Properties predicted by machine learning for known or invented materials

At the ML-r²SCAN+rVV10 level, melt-quenched amorphous Si–B–N–H (26 at.% Si, 47 at.% B, 14 at.% N and 13 at.% H, ρ = 2.358 g/cm³) (remark: a learned potential made the glass) shows a formation energy of -0.1 eV/atom.